{"compound": "amorphous gallium-germanium-selenium-sulfur (13 at.% Ga, 56 at.% Ge, 17 at.% Se and 14 at.% S)", "method": "ML-r2SCAN with HSE06's shift", "remark": "a learned potential made the glass; this method failed a lab check", "predicted E_Tauc [eV]": 0.67}
{"compound": "amorphous germanium-antimony-tellurium (10 at.% Ge, 34 at.% Sb and 56 at.% Te)", "method": "ML-r2SCAN with HSE06's shift", "remark": "a learned potential made the glass; this method failed a lab check", "predicted E_Tauc [eV]": 0.62}
{"compound": "amorphous Y59Zn41 oxynitride with 22% N", "method": "ML-r2SCAN with HSE06's shift", "remark": "a learned potential made the glass; this method failed a lab check", "predicted E_Tauc [eV]": 3.08}
{"compound": "amorphous Nb18Y14.8O67.2", "method": "ML-r2SCAN with HSE06's shift", "remark": "a learned potential made the glass; this method failed a lab check", "predicted E_Tauc [eV]": 4.45}
{"compound": "amorphous germanium-silicon (11 at.% Ge and 89 at.% Si)", "method": "ML-r2SCAN with HSE06's shift", "remark": "a learned potential made the glass; this method failed a lab check", "predicted E_Tauc [eV]": 1.34}
{"compound": "amorphous Ta22.1Zn18.8O29.6N29.6", "method": "ML-r2SCAN with HSE06's shift", "remark": "a learned potential made the glass; this method failed a lab check", "predicted E_Tauc [eV]": 3.17}
{"compound": "amorphous Ge65Zr17Nb13Si5 oxide", "method": "ML-r2SCAN with HSE06's shift", "remark": "a learned potential made the glass; this method failed a lab check", "predicted E_Tauc [eV]": 4.90}
{"compound": "amorphous Si24.3Ba8.5Al4.1O63.2", "method": "ML-r2SCAN with HSE06's shift", "remark": "a learned potential made the glass; this method failed a lab check", "predicted E_Tauc [eV]": 6.38}
{"compound": "amorphous Al15.2Si14.8Y7O63", "method": "ML-r2SCAN with HSE06's shift", "remark": "a learned potential made the glass; this method failed a lab check", "predicted E_Tauc [eV]": 6.37}
{"compound": "amorphous Si57Al38Ni5 oxynitride with 23% N", "method": "ML-r2SCAN with HSE06's shift", "remark": "a learned potential made the glass; this method failed a lab check", "predicted E_Tauc [eV]": 4.88}
{"compound": "amorphous barium-silicon-tellurium-sulfur (63 at.% Ba, 12 at.% Si, 12 at.% Te and 13 at.% S)", "method": "ML-r2SCAN with HSE06's shift", "remark": "a learned potential made the glass; this method failed a lab check", "predicted E_Tauc [eV]": 1.89}
{"compound": "amorphous Hf32Zr4O48N16", "method": "ML-r2SCAN with HSE06's shift", "remark": "a learned potential made the glass; this method failed a lab check", "predicted E_Tauc [eV]": 3.71}